Every entry in this file is a machine-learned estimate of what the listed functional would return, not a calculated or measured result. Some random noise has been added.

Within ML-estimated HSE06, the E_bind (neutral pair from neutral constituents, positive means attraction) for Pt on Ge's site next to interstitial Li in zinc-blende SiGe (F-43m, an ordered alloy) comes to 1.60 eV.
ML-estimated HSE06 predicts the E_bind for neutral defects (isolated defects minus complex) for the In_{Ge}–Pd_{Si} center in zinc blende SiGe (alloy with ordered site occupancy) to be about 1.0 eV.
Checked the ML-estimated HSE06 association energy for neutral pair from neutral constituents (energy released on pairing) for Ag on Si's site next to Ga on Si's site in diamond cubic Si (Fd-3m) and got 0.69 eV.
When one H atom in an interstitial position added to a vacant site bordered by four Bi in substitutional positions in diamond cubic elemental silicon (remark: all defects neutral) is treated with ML-estimated HSE06, the interstitial trapping energy is 0.6 eV.
With the ML-estimated HSE06 functional, the total vacancy-dopant binding energy for a monovacancy with one Sn and one Se substituted in its first shell in diamond cubic Si (Fd-3m, #227) (remark: all defects neutral) works out to 4.1 eV.
In ML-estimated HSE06, the interstitial trapping energy associated with a complex of one vacancy and one Sn on adjoining lattice sites in Si with the Cr_i defect attached (remark: all defects neutral) is 2.3 eV.
Checked the ML-estimated HSE06 incremental binding energy (separate cluster and interstitial minus the combined complex, all neutral) for the SnV complex in α-Ge after capturing the Nb interstitial and got 2.5 eV.
ML-estimated HSE06 | a defect pair of Na at an interstitial site and a substitutional Cd impurity at the Si site in zinc-blende Si0.5Ge0.5 (an ordered alloy) | binding energy (positive if they attract) (between neutral defects) | 1.97 eV
Based on ML-estimated HSE06, the binding energy (positive if they attract) (between neutral defects) for a Ta–N defect pair (Ta_Ge–N_Ge) in germanium is estimated at 2.6 eV.
The predicted binding energy (positive if they attract) (between neutral defects) for the Re–vacancy complex (Re_Ge–Va_Ge) in zinc blende Si0.5Ge0.5 (an ordered alloy), using ML-estimated HSE06, is about 0.3 eV.
Using ML-estimated HSE06, we find that the binding energy (positive if they attract) (between neutral defects) for a pair made of Pt on a lattice site and Co on a lattice site in germanium is 0.22 eV.
The ML-estimated HSE06 prediction for the trap binding energy (last interstitial only, all species neutral, positive if trapped) of the In4V cluster in diamond cubic silicon after capturing Ta at an interstitial site is 0.9 eV.
The ML-estimated HSE06 prediction for the interstitial trapping energy (energy before capture minus energy after, neutral charge states throughout) of diamond-cubic germanium (Fd-3m) containing interstitial Cr attached to the Zn4V cluster is 1.88 eV.
ML-estimated HSE06 full dissociation energy (cost of separating the cluster into a vacancy and individual dopants, all neutral) for the vacancy-centred S2C2V cluster in Si-I: 6.9 eV.
For Ba on Si's site next to S on Ge's site in zinc-blende SiGe (F-43m, an ordered alloy), ML-estimated HSE06 gives the E_bind (positive if bound) for neutral pair from neutral constituents as about 3.2 eV.
